Surrogate-model predictions

- monoclinic HfO2, substitutional Ca on the Hf site paired with Fe occupying one Hf site at nearest-neighbour distance: ML-estimated HSE06 (remark: shallow levels aren't counted) (-1/-2) level measured from the valence band maximum 1.71 eV